> what's the room-temperature ML-estimated effective electron mass of C2CsHoO6?
0.59 m_e